The following values are all machine-learning estimates of the named functional's results, rather than calculations or measurements. Some random noise has been added.

ML-estimated HSE06 | the nearest-neighbour configuration of the Te_Sb substitutional defect and Hf occupying one Ga site in zinc-blende GaSb | binding energy (cost of moving the two defects far apart, all species neutral) | 0.6 eV
ML-estimated HSE06 puts the pair dissociation energy (energy needed to split the neutral pair into isolated neutral defects) for the Si_P substitutional defect as a nearest neighbour of Ta occupying one In site in InP at 1.5 eV.
The ML-estimated HSE06 result for the binding energy (drop in energy from two distant neutral defects to one neutral pair) of the In-on-Mo substitution as a nearest neighbour of an adsorbed Na atom in monolayer MoS2 is 2.09 eV.
According to ML-estimated HSE06, the pairwise binding energy for diamond containing one Re atom in place of a host C atom and a single Mn interstitial as nearest neighbours (remark: all defects neutral) equals 5.0 eV.
Here the pair binding energy (neutral charge states, negative if unbound) for the first-neighbour pair formed by the Ti interstitial and interstitial Au in zinc-blende AlAs is given by ML-estimated HSE06 as 1.61 eV.
With ML-estimated HSE06, the defect-defect binding energy for a complex of an empty B lattice site and one Ag atom in place of a host B atom at nearest-neighbour separation in zinc-blende BAs (remark: all defects neutral) is 2.3 eV.
Turning to Br substituting for O immediately neighbouring the F_O substitutional defect in polar orthorhombic HfO2, the ML-estimated HSE06 neutral-state binding energy amounts to 0.30 eV.
Density functional theory with ML-estimated HSE06 puts the neutral binding energy (referenced to the two isolated neutral defects, positive if pairing is favoured) for interstitial Co adjacent to one Sb atom in place of a host O atom in Cu2O at 1.7 eV.
The ML-estimated HSE06 prediction for the association energy (energy released on pairing, with all species neutral) of substitutional Co on the In site in the first coordination shell of Ag at a site normally held by Ga in InGaAs2 is about 0.2 eV.
The short answer is that the ML-estimated HSE06 pair binding energy (neutral charge states, negative if unbound) for Ga substituting for Zn next to Sr substituting for Zn in ZnSe is about 0.9 eV.
In this work, the neutral binding energy (referenced to the two isolated neutral defects, positive if pairing is favoured) for Zr occupying one Al site immediately neighbouring Zr at an interstitial site in Al2O3 (R-3c) at the ML-estimated HSE06 level is 0.8 eV.
